Within ML-r2SCAN, CeTaSb (I4/mmm, no. 139) is found to have a lowest principal unscreened plasma frequency of 1.76 eV.